Learned estimates of DFT results for real and hypothetical materials

Crystal & Symmetry & Method & Modulus of rigidity [GPa] \\
\hline
PRhF6 & R-3 & ML-r2SCAN & 25 \\